Estimates, from a fitted model

For each compound: ML-estimated melting point T_m [K]; ML-estimated Debye temperature [K]; ML-estimated volume per atom [Å³]; ML-estimated Young's modulus [GPa]
Ag2In | 833 200 18.51 66
In2TeS6 | 911 211 24.0 40.3
YbRu | 1623 210 19.17 103
Tl2SeI6 | 557 104 38.1 18.2
Zr3Sb2 | 2111 257 22.4 133
EuPd5Si | 1594 259 16.50 141
Er26Si9Ru8 | 1586 234 22.5 111
TcBCl7 | 396 164 25.5 15.4
N6Cl | 236 199 15.77 11.7
CoAlBr4 (space group P-42c) | 602 146 29.1 19.3
Rb3P | 873 142 40.6 14.0
DyI2.4Br0.6 | 1093 116 41.0 19.9
Zr2TbS | 1944 276 21.8 124
SbF5 | 374 234 15.06 34.3
RbPCl6 | 419 160 27.8 13.3
Mn2Nd2O7 | 1988 521 11.61 226
Cs2Sn(AsSe3)2 (space group P-3) | 774 146 32.1 24.7
Rb3AsS3 | 867 168 32.1 19.4
Lu2Ti | 1607 212 25.2 77
In4Sm3CsO11 | 2009 389 14.45 156
Au2ScMg4Y | 1210 269 21.0 84
Ge2H2O3 | 503 281 13.27 31.9
ZnEuSiSe4 | 1290 216 25.8 52
Ni0.93S0.29Te0.71 | 1239 260 17.33 85